Estimates from a network trained on simulations for possibly hypothetical materials (not first-principles results)

[ML-r2SCAN+U] tetragonal Ni₂MnO₄ [I4/mmm], V_O× defect, O-rich conditions: formation energy = 2.99 eV
[an ML model of a learned potential] non-crystalline Se₀.₅₅Ge₀.₂₇As₀.₁₈: density = 4.25 g/cm^3